These calculated values have been blurred a little, so none is exact.

Approximate r2SCAN+rVV10 work of separation for Pm-3m VTc(100) on Fd-3m Ge(100) (remark: this method failed a lab check: work of separation): about 4.36 J/m^2.
This section concerns La2GeI2(0001) grown on Ga4GeO8(20-1), whose work of separation in approximate r2SCAN+rVV10 is about 0.04 J/m^2.
For the work of separation for RbCl(100) grown on Pb3O4(100), the approximate r2SCAN+rVV10 value is about 0.24 J/m^2.
The approximate r2SCAN+rVV10 data give the work of separation for the CuAu(101)/WB(112) (α-MoB structure) interface as about 2.50 J/m^2.
The table lists the approximate r2SCAN+rVV10 work of separation for P-3m1 BaMg2Sb2(0001) on R3m InSe(0001) as 0.3 J/m^2.
